Output of a DFT surrogate for materials that may not exist (not calculations):

[ML-r²SCAN] Nb [Im-3m, no. 229], dilute Sn solute: dissolution energy from the elemental solute = -0.80 eV